interface of In0.25Ga0.75As0.0625Sb0.9375 with In0.125Al0.75Ga0.125Sb (substrate: InAs(001)) | ML-HSE06+SOC (remark: this method failed a lab check) | conduction band offset of In0.125Al0.75Ga0.125Sb with respect to In0.25Ga0.75As0.0625Sb0.9375 0.56 eV
Al0.625Ga0.375As/In0.375Ga0.625P on InP(001) | ML-HSE06+SOC (remark: this method failed a lab check) | conduction band offset of In0.375Ga0.625P with respect to Al0.625Ga0.375As -0.22 eV
In0.375Ga0.625As/In0.5625Al0.25Ga0.1875As on InP(001) | ML-HSE06+SOC (remark: this method failed a lab check) | conduction band offset of In0.5625Al0.25Ga0.1875As with respect to In0.375Ga0.625As 0.21 eV
interface of Al0.75Ga0.25As0.5625P0.4375 with AlAs1−xPx (x = 0.5625) (substrate: GaAs(001)) | ML-HSE06+SOC (remark: this method failed a lab check) | conduction band offset of AlAs0.4375P0.5625 with respect to Al0.75Ga0.25As0.5625P0.4375 -0.19 eV
interface of GaSb with Hg0.25Zn0.75S0.0625Se0.9375 (substrate: InP(001)) | ML-HSE06+SOC (remark: this method failed a lab check) | conduction band offset of Hg0.25Zn0.75S0.0625Se0.9375 with respect to GaSb -0.71 eV
interface of InxGa1−xAs (x = 0.125) with InxAl1−xAs (x = 0.0625) (substrate: GaAs(001)) | ML-HSE06+SOC (remark: this method failed a lab check) | conduction band offset of In0.0625Al0.9375As with respect to In0.125Ga0.875As 0.28 eV
InAs0.1875P0.8125/In0.0625Al0.9375As on InP(110) | ML-HSE06+SOC (remark: this method failed a lab check) | conduction band offset of In0.0625Al0.9375As with respect to InAs0.1875P0.8125 0.55 eV
interface of InAs1−xSbx (x = 0.0625) with In0.8125Ga0.1875As0.4375P0.5625 (substrate: InP(001)) | ML-HSE06+SOC (remark: this method failed a lab check) | conduction band offset of In0.8125Ga0.1875As0.4375P0.5625 with respect to InAs0.9375Sb0.0625 0.31 eV
interface of HgxZn1−xSe (x = 0.0625) with AlxGa1−xP (x = 0.5) (substrate: AlP(001)) | ML-HSE06+SOC (remark: this method failed a lab check) | conduction band offset of Al0.5Ga0.5P with respect to Hg0.0625Zn0.9375Se 0.05 eV
interface of InP with InAs1−xSbx (x = 0.25) (substrate: GaSb(001)) | ML-HSE06+SOC (remark: this method failed a lab check) | conduction band offset of InAs0.75Sb0.25 with respect to InP -0.39 eV
interface of InxAl1−xAs (x = 0.125) with ZnxMg1−xSe (x = 0.8125) (substrate: InP(001)) | ML-HSE06+SOC (remark: this method failed a lab check) | conduction band offset of Zn0.8125Mg0.1875Se with respect to In0.125Al0.875As -0.20 eV
GaAs/GaP0.5625Sb0.4375 on ZnSe(001) | ML-HSE06+SOC (remark: this method failed a lab check) | conduction band offset of GaP0.5625Sb0.4375 with respect to GaAs 0.36 eV
interface of ZnTe with ZnS1−xTex (x = 0.6875) (substrate: MgS0.3125Se0.6875(001)) | ML-HSE06+SOC (remark: this method failed a lab check) | conduction band offset of ZnS0.3125Te0.6875 with respect to ZnTe -0.50 eV
interface of In0.375Al0.375Ga0.25As0.8125P0.1875 with In0.375Al0.1875Ga0.4375As (substrate: In0.125Ga0.875As(001)) | ML-HSE06+SOC (remark: this method failed a lab check) | conduction band offset of In0.375Al0.1875Ga0.4375As with respect to In0.375Al0.375Ga0.25As0.8125P0.1875 -0.24 eV
interface of ZnSe with InxGa1−xAs (x = 0.1875) (substrate: GaAs(001)) | ML-HSE06+SOC (remark: this method failed a lab check) | conduction band offset of In0.1875Ga0.8125As with respect to ZnSe -0.31 eV
interface of In0.625Al0.0625Ga0.3125P with GaAs1−xSbx (x = 0.25) (substrate: InP(001)) | ML-HSE06+SOC (remark: this method failed a lab check) | conduction band offset of GaAs0.75Sb0.25 with respect to In0.625Al0.0625Ga0.3125P -0.20 eV